Estimated by a model fitted to DFT

α-quartz SiO2 in P3221, one Ca atom in place of a host Si atom as a nearest neighbour of one B atom in place of a host Si atom by ML-estimated HSE06 (remark: shallow levels aren't counted) → +1/0 level below the conduction band minimum 6.93 eV
CuAu-I ordered InGaAs2 in P-4m2, complex of the H_i defect and a single C atom replacing Ga at nearest-neighbour separation, an ordered alloy by surrogate HSE06 (remark: shallow levels aren't counted) → +1/0 thermodynamic level below the CBM 0.22 eV
ZrSiO4 in I41/amd, chlorine in place of one oxygen atom next to gallium in place of one silicon atom by ML-estimated HSE06 (remark: shallow levels aren't counted) → CBM-referenced depth of ε(+3/+1) 6.17 eV
Hf0.5Zr0.5O2 in hafnia's polar orthorhombic form, with Hf and Zr in alternate (001) planes, Sr occupying one Hf site adjacent to substitutional Cd on the Zr site by ML-HSE06 (remark: shallow levels aren't counted) → +2/+1 transition level relative to the CBM (downward) 5.13 eV